TiCu5 (Cmmm, orthorhombic), (131) facet
functional: ML-RPBE
ΔE_Cl (RPBE): -1.69 eV

Fe4Ir3 (R-3m), (01-12) surface
functional: ML-DFT-r2SCAN
r2SCAN-calculated fluorine adsorption energy ΔE_F: -0.83 eV

Sc (P63/mmc), (10-11) surface
functional: ML-RPBE
RPBE-calculated adsorption energy E_ads for OH: -2.66 eV

Hf4Mg11Ta4Mo3C16 (P-3m1, trigonal), (01-13) facet
functional: an ML model of the study of adsorption in HSE06+D4 (starting from r2SCAN's structures)
H adsorption energy (HSE06+D4): -1.05 eV

Pd2Pt3Pb2 (Cmcm, orthorhombic), (010) facet
functional: ML-RPBE
ΔE_O (RPBE): 2.01 eV

FePdSb4 (P2/m), (001) surface
functional: ML-DFT-r2SCAN
r2SCAN-calculated hydrogen adsorption energy ΔE_H: 0.02 eV

Te2Pt (Pnma, orthorhombic), (100) facet
functional: an ML model of the study of adsorption in HSE06 (starting from r2SCAN's structures)
E_ads of CO (HSE06): -0.34 eV

AgSn2 (I4/mmm, tetragonal), (110) facet
functional: ML-DFT-r2SCAN
r2SCAN-calculated hydrogen adsorption energy ΔE_H: 0.34 eV

TaMn2Pd9 (P4/mmm, tetragonal), (101) facet
functional: ML-RPBE
ΔE_H (RPBE): -0.40 eV

SmPtAs (P63/mmc), (20-21) surface
functional: an ML model of the study of adsorption in HSE06 (starting from r2SCAN's structures)
energy of sulfur adsorption with the Heyd–Scuseria–Ernzerhof (HSE06) functional: -2.25 eV

Sm3Ru2Ga3 (Cmcm, orthorhombic), (001) facet
functional: ML-RPBE
ΔE_O (RPBE): -1.62 eV

FeOsSi2 (P2_1, monoclinic), (011) facet
functional: ML-DFT-r2SCAN
r²SCAN adsorption energy of H2O: -0.69 eV

Ca2Co3Cu4 (C2/m, monoclinic), (001) facet
functional: an ML model of the study of adsorption in HSE06 (starting from r2SCAN's structures)
energy of hydrogen adsorption with the Heyd–Scuseria–Ernzerhof (HSE06) functional: -0.58 eV

GaCu3Al2 (Cmmm, orthorhombic), (110) facet
functional: an ML model of the study of adsorption in HSE06+D4 (starting from r2SCAN's structures)
adsorption energy E_ads of OH calculated using HSE06 with the D4 dispersion correction: -0.78 eV

Rb2MnSb2 (Ibam, orthorhombic), (010) facet
functional: ML-RPBE
ΔE_N (RPBE): 1.15 eV

SrCo2O4 (Pmmn, orthorhombic), (011) facet
functional: ML-RPBE
ΔE_N (RPBE): 1.22 eV

NaIn2Hf6Mo2N11 (R-3m, rhombohedral), (0001) facet
functional: ML-DFT-r2SCAN
r2SCAN-calculated oxygen adsorption energy ΔE_O: 0.54 eV

Th2Ga2Si (C2/c, monoclinic), (31-1) facet
functional: ML-DFT-r2SCAN
r2SCAN-calculated fluorine adsorption energy ΔE_F: -2.51 eV

Mg2SbN3 (Cmc21), (010) surface
functional: an ML model of the study of adsorption in HSE06 (starting from r2SCAN+rVV10's structures)
energy of sulfur adsorption with the Heyd–Scuseria–Ernzerhof (HSE06) functional: -0.41 eV

Ti3VRh12 (P4/mmm), (110) surface
functional: ML-RPBE
RPBE-calculated adsorption energy E_ads for CO: -1.87 eV

TbMgSn (I4/mmm, tetragonal), (001) facet
functional: an ML model of the study of adsorption in HSE06+D4 (starting from r2SCAN's structures)
adsorption energy E_ads of NH3 calculated using HSE06 with the D4 dispersion correction: -0.86 eV

Ti9Cr4N4 (Pca2_1, orthorhombic), (010) facet
functional: an ML model of the study of adsorption in HSE06+D4 (starting from r2SCAN's structures)
adsorption energy E_ads of CO calculated using HSE06 with the D4 dispersion correction: -3.30 eV

Cu2MnSiS4 (Pmn2_1, orthorhombic), (010) facet
functional: an ML model of the study of adsorption in HSE06+D4 (starting from r2SCAN's structures)
O adsorption energy (HSE06+D4): 1.72 eV

ReNb3C4 (Cmmm), (201) surface
functional: ML-DFT-r2SCAN
r²SCAN adsorption energy of CH3: 0.50 eV

Cr5Ge (R-3m, rhombohedral), (10-14) facet
functional: ML-RPBE
ΔE_O (RPBE): -1.64 eV

Ag2HgSnSe4 (I-42m), (001) surface
functional: ML-BEEF-vdW, on RPBE's structures
adsorption energy ΔE_ads of CO calculated with the BEEF-vdW functional: -0.14 eV

NbIrGe (Pnma), (210) surface
functional: ML-RPBE
ΔE_C (RPBE): 2.12 eV

ScSn (Pm-3m, cubic), (110) facet
functional: ML-DFT-r2SCAN
r²SCAN adsorption energy of H2O: -0.88 eV

YbIrIn5 (P4/mmm, tetragonal), (110) facet
functional: ML-RPBE
ΔE_N (RPBE): 0.32 eV

Ni2Cu (Pnma), (210) surface
functional: ML-RPBE
RPBE-calculated adsorption energy E_ads for OH: 0.02 eV

MnNiAl2 (P4/mmm, tetragonal), (111) facet
functional: ML-RPBE
ΔE_H (RPBE): -0.36 eV

Ir3Ni5 (P2/m), (012) surface
functional: ML-RPBE
ΔE_H (RPBE): -0.46 eV